Estimates, from a fitted model

For each compound: ML-estimated bulk modulus B [GPa]; ML-estimated ΔH_f [eV/at.]; ML-estimated volume per atom [Å³/atom]; ML-estimated highest phonon frequency [cm⁻¹]; ML-estimated Debye temperature [K]
ruthenium gallium carbide Ru₂GaC 230, -0.15, 12.1, 657, 400
TiGeSe4 34, -0.77, 23, 335, 230
Ba₃In₂O₅Te 76, -2.34, 19.9, 582, 260
In₃SiF₁₃ 37, -2.92, 13.4, 791, 300
C₀.₉₄Ir₀.₀₆ 150, 0.16, 9.3, 1595, 780
TiC0.8645Ru0.0455 230, -0.93, 10.8, 704, 830
Br₀.₂₅Ru₀.₇₅S₁.₉ 100, -0.59, 16.9, 465, 400
platinum trifluoride (PtF₃) 35, -1.24, 13.1, 594, 200